Surrogate-model predictions

WSi2(001)/Ga(111); estimated r²SCAN+rVV10; work of separation 2.13 J/m²
Pm-3m ThRh3(100) on P4/mmm MnPd(001); estimated r²SCAN+rVV10; work of separation 5.7 J/m²
C2/m Nb2Se(001) on Fm-3m Ag(111); estimated r²SCAN+rVV10; work of separation 1.26 J/m²
TbMg(110)/BAs(110); estimated r²SCAN+rVV10 (remark: this method failed a lab check: work of separation); work of separation 2.34 J/m²
Au(111)/MgCu2(111); estimated r²SCAN+rVV10; work of separation 2.96 J/m²
TiW(110) [bcc (110)]/FeAl6(100); estimated r²SCAN+rVV10; work of separation 3.78 J/m²
cubic La(111)/LaMg(110); estimated r²SCAN+rVV10; work of separation 1.69 J/m²
Fm-3m NiSi2(110) on Fm-3m PbTe(100); estimated r²SCAN+rVV10 (remark: this method failed a lab check: work of separation); work of separation 0.73 J/m²
Fe(110)/Ti-terminated Ti2AlN(0001) interface; estimated r²SCAN+rVV10 (remark: this method has passed no lab check, and failed one on pairs that react); work of separation 5.2 J/m²
Pd(001)/La2O3(0001) interface; estimated r²SCAN+rVV10 (remark: this method failed a lab check: a work of adhesion's change between two substrates); work of separation 1.33 J/m²
RuO2(110)/NdGa2(0001); estimated r²SCAN+rVV10; work of separation 4.6 J/m²
NiSi(011)/MgWO4(010); estimated r²SCAN+rVV10 (remark: this method failed a lab check: work of separation); work of separation 0.93 J/m²
I4/mmm In(101) on P63/mmc Be(10-10); estimated r²SCAN+rVV10; work of separation 1.55 J/m²
ErMg(110)/Na(111); estimated r²SCAN+rVV10; work of separation 0.86 J/m²
BaMoO3(100)/NaYS2(10-14); estimated r²SCAN+rVV10 (remark: this method failed a lab check: work of separation); work of separation 1.87 J/m²
MnPd(110)/SrNb4O6(001); estimated r²SCAN+rVV10; work of separation 1.42 J/m²